Machine-learning estimates, not calculations

formula; method; work of separation [J/m²]
YCo₅ (112̄1)/VNi₃ (101); estimated r²SCAN+rVV10; 4.64
LuPd (110)/Ir₂P (110); estimated r²SCAN+rVV10; 3.75